Properties predicted by machine learning for materials that may not exist.

Calculations on K3OCl (Pm-3m) with ML-r2SCAN+rVV10 yield a m_h* of 1.8 mₑ.
With ML-r2SCAN+rVV10, we obtain for non-crystalline Te0.69Se0.19Ge0.12 (remark: a learned potential made the glass) a mass density (ρ) of 5.3 g cm⁻³.
Calculations on cubic Si(100) covered by orthorhombic PtO2(110) with ML-r2SCAN+rVV10 with HSE06 band edges yield a valence band offset of PtO2 with respect to Si of -0.9 eV.
Calculations on BaLaTi2O5N (P1, triclinic) with ML-r²SCAN yield an ε_∞ (r2SCAN) of 6.2.
Calculations on Pb3SnTe4 (lead tin telluride) (Cmmm, orthorhombic) with ML-r²SCAN yield a shear modulus μ of 27 GPa.
Calculations on the (1 0 3) surface plane of MgNi2Ge2 (magnesium nickel germanide) (I4/mmm, tetragonal) with ML-r²SCAN yield a WF of 4.5 eV.
Calculations on LiSr4In4Al5Ge6N20 (Pc, monoclinic) with ML-r²SCAN yield an ε_∞ (r2SCAN) of 5.1.
Calculations on the In0.0625Ga0.9375As0.125P0.875/GaAs interface, (001) orientation, at the in-plane lattice constant of GaAs with ML-HSE06 + spin-orbit coupling (remark: this method failed a lab check) yield a conduction band offset of GaAs with respect to In0.0625Ga0.9375As0.125P0.875 of -0.1 eV.
With ML-r²SCAN, we obtain for Na2GaBO4 (P-1) a shear modulus μ of 38 GPa.
Calculations on Zn(0001) on Ga2O3(010) (β-gallia structure) with ML-r2SCAN+rVV10 with HSE06 band edges yield an n-type Schottky barrier of 1.0 eV.
With ML-r2SCAN+rVV10 with HSE06 band edges, we obtain for rhombohedral Bi2Te3(0001) covered by hexagonal VB2(10-11) (remark: this method failed a lab check) an n-type Schottky barrier of -0.8 eV.
With ML-r²SCAN, we obtain for amorphous SiO2/HfO2 with an oxide layer of 75% Ho and 25% Dy (remark: a learned potential made the glass; this method failed a lab check; the HfO2 is largely crystalline) a change in threshold voltage of -0.35 V.
With an ML model of a learned potential, we obtain for non-crystalline As0.52Se0.48 a mass density (ρ) of 4.3 g cm⁻³.
Calculations on In0.5Al0.5As0.8125Sb0.1875/In0.0625Al0.875Ga0.0625As on GaAs0.25Sb0.75(001) with ML-HSE06 + spin-orbit coupling (remark: this method failed a lab check) yield a conduction band offset of In0.0625Al0.875Ga0.0625As with respect to In0.5Al0.5As0.8125Sb0.1875 of 0.2 eV.
Calculations on TiGe2 on CdSe(000-1) with ML-r²SCAN yield an interface energy per unit area of 0.5 J m⁻².
With ML-r2SCAN+rVV10, we obtain for P63/mmc Lu(0001) on R-3m Ba2PCl(0001) (remark: this method failed a lab check) a work of separation (WoS) of 0.9 J m⁻².
With ML-GGA-PBEsol, we obtain for a neutral vacancy on the N sublattice (V_N) in Al4Hf13N21 (aluminum hafnium nitride) (C2/m, monoclinic) (N-rich) a ΔE_f of 1.8 eV.
Calculations on interstitial Be (Be_i) in Mg2BeO3 (magnesium beryllium oxide) (Pmn21, orthorhombic) (under the most favorable growth conditions for the defect) with ML-r2SCAN with HSE06 band edges (remark: further charges may be stable) yield a formation energy (E_F = E_g/2) of 0.6 eV.
Calculations on the (2 0 1) surface plane of Li18MgZn2O12 (lithium magnesium zinc oxide) (P42/nmc, tetragonal) with ML-r²SCAN yield a surface energy γ of 0.9 J m⁻².
With ML-r2SCAN+rVV10 on a learned potential's paths, we obtain for As migration by the interstitial mechanism in SbAs (Ibam) (path: the easiest) a migration energy barrier of 0.3 eV.
Calculations on Sr6I2BrCl9 (Amm2) with ML-r2SCAN+rVV10 yield an E_f of -2.7 eV atom⁻¹.
Calculations on V15Mn (Cmmm) with ML-r²SCAN yield an E_f of 0.0 eV atom⁻¹.
Calculations on Ca4PbO(BO3)3 (Cm, monoclinic) with ML-r²SCAN yield a m_h* of 7 mₑ.
Calculations on Hg0.125Mg0.875Te/Cd0.3125Mg0.6875Te on MgSe0.1875Te0.8125(110) with ML-HSE06 + spin-orbit coupling (remark: this method failed a lab check) yield a conduction band offset of Cd0.3125Mg0.6875Te with respect to Hg0.125Mg0.875Te of 0.1 eV.
With ML-GGA-PBEsol, we obtain for the (1 1 3) surface plane of intermetallic ZrVIn (P4/nmm, tetragonal) a WF of 4.0 eV.
Calculations on non-crystalline S0.57As0.22Si0.21 with an ML model of a learned potential yield a mass density (ρ) of 2.2 g cm⁻³.
Calculations on non-crystalline Sn0.75K0.19Ga0.06O1.69 with ML-r2SCAN+rVV10 (remark: a learned potential made the glass) yield a formation energy E_f of -1.8 eV atom⁻¹.
Calculations on an a-Hf0.7Sm0.3O1.85/GaN gate stack with ML-r2SCAN with hybrid band edges (remark: a learned potential made the glass; this method failed a lab check; 4f levels left out) yield a conduction-edge offset (Hf0.7Sm0.3O1.85 relative to GaN) of 1.8 eV.
Calculations on half-Heusler VFeSb(100) covered by orthorhombic FeP2(101) with ML-r2SCAN+rVV10 with HSE06 band edges yield a valence band offset of FeP2 with respect to VFeSb of 0.1 eV.
Calculations on a Rh/a-Al2O3 gate stack with ML-r²SCAN (remark: a learned potential made the glass; this method failed a lab check) yield a Φ_m,eff of 4.8 eV.
Calculations on intermetallic Pd13Tl3 (Pmm2, orthorhombic) with ML-r²SCAN yield an estimated bandgap of 0.0 eV.
With ML-r²SCAN, we obtain for Ti4N3 (titanium nitride) (Pm-3m, cubic) an estimated bandgap of 0.0 eV.